None of the values below was calculated or measured; each is a machine-learned estimate of what the named method would yield. Some random noise has been added.

Here the bulk-to-interface transfer energy (dopant energy at the best interface site minus that in the semiconductor) for a single W interstitial at the junction of Rh₂Sb (relaxed from COD 7222905) and Si (100) (remark: an idealized interface) is given by surrogate DFT-r2SCAN as -1.72 eV.
Surrogate DFT-r2SCAN | the H_i defect sitting between the amorphous Al₀.₅Ca₀.₅O₀.₉₁N₀.₂₃ film and the Si₃Ge (001) surface (remark: an idealized interface; a learned potential made the glass) | interface segregation energy | -0.7 eV
Checked the surrogate DFT-r2SCAN best-site segregation energy for Al at a site normally held by Si placed at the Mo₃Ge-on-Si (111) interface (remark: an idealized interface) and got -1.0 eV.
The surrogate DFT-r2SCAN functional places the segregation energy per dopant atom for an extra Na atom between lattice sites at the interface between BaSi and Si (100) (remark: an idealized interface) at -1.68 eV.
According to surrogate DFT-r2SCAN, the segregation energy (dopant energy at the best interface site minus that inside the semiconductor) for a single B interstitial sitting between the Zr₂Cu (relaxed from COD 1524981) film and the Si (111) surface (remark: an idealized interface) equals -3.7 eV.
Density functional theory with surrogate DFT-r2SCAN puts the segregation energy (final minus initial energy as the dopant leaves the semiconductor interior for the best interface site) for interstitial Au at the Ge (111) face beneath a layer of Ru (remark: an idealized interface) at -2.56 eV.
What does surrogate DFT-r2SCAN give for the segregation energy of the amorphous Nb₂O₅/Si (100) heterointerface hosting P substituting for Si (remark: an idealized interface; a learned potential made the glass)? about -0.7 eV.
We report the surrogate DFT-r2SCAN interface segregation energy for one Mg atom in place of a host Si atom where WGe₂ meets Si (100) (remark: an idealized interface) as -3.2 eV.
System: one Cr atom in an interstitial position at the Pt₃In/Si (110) interface (remark: an idealized interface); functional: surrogate DFT-r2SCAN; interface segregation energy: about -1.84 eV.
If surrogate DFT-r2SCAN is used for an interface between CaGe (CrB type) and Ge (110) containing the Ag_i defect (remark: an idealized interface), the resulting segregation energy (dopant energy at the best interface site minus that inside the semiconductor) is about -1.3 eV.
The segregation energy (energy change on moving the dopant from inside the semiconductor to its most stable interface site) that surrogate DFT-r2SCAN assigns to the S_Ge substitutional defect placed at the amorphous Lu₂O₃-on-Ge (100) interface (remark: an idealized interface; a learned potential made the glass) is -0.70 eV.
We report the surrogate DFT-r2SCAN bulk-to-interface segregation energy for V on SiGe (110) with Bi on a host lattice site at the interface (remark: an idealized interface) as -0.7 eV.
